Surrogate-model predictions

Q: What does ML-estimated r²SCAN+rVV10 give for R-3m RbSmS2(0001) on P63/mmc Na3As(0001)?
A: The work of separation (WoS) is 0.6 J/m2.